These calculated values have been blurred a little, so none is exact

Compound; Symmetry; System; Functional; Pairing energy (Sc_Mg⁰ + Ti_Mg⁰ -> (Sc_Mg-Ti_Mg)⁰, > 0 is attractive) [eV]
MgO; Fm-3m; Sc on Mg's site next to Ti on Mg's site; approximate HSE06; 0.71